Machine-learning estimates, not calculations

ML-estimated r²SCAN+rVV10 predicts that Fe(100) on an Al5C3N(0001) substrate (remark: this method failed a lab check: work of separation) has a work of separation of 2.65 J/m².
ML-estimated r²SCAN+rVV10 predicts that Ta2Ni(110) on an YPt3(111) substrate has a work of separation of 4.82 J/m².
ML-estimated r²SCAN+rVV10 gives Rh(110) on a TaSe3(10-1) substrate a work of separation of 1.51 J/m².
ML-estimated r²SCAN+rVV10 gives Mg2Ge(111) on a hexagonal CdSe(0001)A substrate a work of separation of 1.08 J/m².
ML-estimated r²SCAN+rVV10 gives Nb3Ge(110) on a RbSmS2(10-14) substrate (remark: this method failed a lab check: work of separation) a work of separation of 1.73 J/m².
ML-estimated r²SCAN+rVV10 gives B6P(10-11) on a RbF(100) substrate a work of separation of 0.3 J/m².
ML-estimated r²SCAN+rVV10 predicts that ZrC(100) on a rhombohedral MoS2(0001) substrate (remark: this method failed a lab check: work of separation) has a work of separation of 0.59 J/m².
ML-estimated r²SCAN+rVV10 gives Pm-3m Pd3Sn(110) on Pbam Bi2Al4O9(010) (remark: this method failed a lab check: work of separation) a work of separation of 1.02 J/m².
ML-estimated r²SCAN+rVV10 gives WO3(001) on a tetragonal HfO2(100) substrate a work of separation of 0.6 J/m².
ML-estimated r²SCAN+rVV10 gives In(110) on an Ag3Sn(001) substrate a work of separation of 1.18 J/m².
ML-estimated r²SCAN+rVV10 gives Im-3m W(111) on P-3m1 Nd2O2Se(0001) (remark: this method failed a lab check: work of separation) a work of separation of 2 J/m².
ML-estimated r²SCAN+rVV10 gives the interface between Rh(111) and Al-terminated Ti3AlC2(0001) (312 MAX structure) (remark: this method has passed no lab check, and failed one on pairs that react) a work of separation of 4.95 J/m².
ML-estimated r²SCAN+rVV10 gives NiAl(110) on a Cr(100) substrate a work of separation of 2.97 J/m².
ML-estimated r²SCAN+rVV10 predicts that NiAl(110) on a LaSb5O12(10-14) substrate (remark: this method failed a lab check: work of separation) has a work of separation of 2.15 J/m².
ML-estimated r²SCAN+rVV10 gives FePt(001) on a TiSb2(101) substrate a work of separation of 3.57 J/m².
ML-estimated r²SCAN+rVV10 predicts that Pd4Se(100) on a BaCu2O2(100) substrate (remark: this method failed a lab check: work of separation) has a work of separation of 1.79 J/m².